Estimates for ideal, clean interfaces

Within ML-estimated r2SCAN+rVV10, P63/mmc TiSe(10-10) on R-3c InF3(10-14) (remark: this method failed a lab check: work of separation) is found to have a work of separation of 1.5 J/m2.

Within ML-estimated r2SCAN+rVV10, V₅Si₃(101) (I4/mcm) on a ZnSiO₃(100) (C2/c) substrate (remark: this method failed a lab check: work of separation) is found to have a work of separation of 2.6 J/m2.